The following values are all machine-learning estimates of the named functional's results, rather than calculations or measurements. Some random noise has been added.

Our ML-r2SCAN+rVV10 estimate of the work of separation (relaxed separated slabs minus the joined interface, per unit area, with the impurity on its preferred side) for a layer of Ag(111) on a substrate of rock salt-structured TaN(001) with S at a dose of 2.8e14 cm^-2 sandwiched between them (remark: this method has passed no lab check, and failed one on pairs that react) is 1.7 J m⁻².
Going by ML-HSE06, the stepwise interstitial binding energy for Si-I containing Zn at an interstitial site attached to a dopant-vacancy complex of composition B2V (remark: all defects neutral) should be about 4.65 eV.
Using ML-HSE06, we find that the sequential binding energy (energy with which the preformed neutral cluster holds one further neutral interstitial) for interstitial F added to the In2V cluster in Si is 2.8 eV.
Applied to germanium incorporated on the silicon sublattice adjacent to zinc incorporated on the silicon sublattice in 4H-SiC, ML-HSE06 gives the complex binding energy (neutral pair from neutral constituents, > 0 is attractive) as 0.65 eV.
For a system consisting of Sb on Si's site next to interstitial Fe in diamond cubic Si (Fd-3m), the ML-HSE06 pair binding energy (> 0 is attractive) for neutral pair from neutral constituents is about 0.2 eV.
Result for the Ni(111)/AlN(10-10) interface with an amount of P equivalent to 0.50 ML (remark: this method failed its lab check), ML-r2SCAN+rVV10 level, work of adhesion (energy per area to part the interface into relaxed surfaces, leaving the impurity where the energy is lower): 1.3 J m⁻².
The value we adopt for the ML-r2SCAN+rVV10 relaxed film-substrate work of separation of Ag(001) in contact with PtCoO2(01-12) across an interface containing F at an areal density of 4.6 nm^-2 (remark: this method has passed no lab check, and failed one on pairs that react) is 1.8 J m⁻².
The energy of segregation (dopant at the optimal interface site minus dopant in the semiconductor) that ML-r2SCAN assigns to a substitutional Zn atom at the SiGe(100) face beneath a layer of Re (remark: an idealized interface) is about -1.0 eV.
For a system consisting of Pd replacing Be neighboring Zn replacing Be (Pd_Be–Zn_Be) in wurtzite BeO (P63mc), the ML-HSE06 pairing energy for neutral pair from neutral constituents (positive means attraction) is about 1.15 eV.
The interfacial work of separation obtained with ML-r2SCAN+rVV10 for a layer of W(110) on a substrate of Ta-terminated tungsten carbide-structured TaN(10-12) with H at 1/4 monolayer coverage sandwiched between them (remark: this method has passed no lab check, and failed one on pairs that react) is 4.08 J m⁻².
System: a single O interstitial at the plane of contact between amorphous HfTiO4 and Si(100) (remark: an idealized interface; a learned potential made the glass); functional: ML-r2SCAN; best-site segregation energy (interface minus semiconductor interior): about 0.2 eV.
Within the ML-r2SCAN approximation, the relaxed adhesion energy (work per area to split the interface, minimized over which surface keeps the impurity) for the Ru(0001)/LaAlO3(10-10) stack with C at 0.29 monolayer coverage between the layers (remark: not checked against measurements) takes the value about 0.87 J m⁻².
The ML-HSE06 prediction for the trapping energy (energy released when the neutral cluster binds one more neutral interstitial) of one Zn atom in an interstitial position bound to a vacancy whose nearest neighbours include three N in Si is 2.8 eV.
For reference, the ML-HSE06 complex binding energy for neutral pair from neutral constituents (isolated defects minus complex) for the O_P–N_i complex in InP is 1.41 eV.
The entry for the vacancy-dopant cluster N3V in Si-I after capturing W at an interstitial site records the ML-HSE06 trapping energy (energy released when the neutral cluster binds one more neutral interstitial) as 0.0 eV.
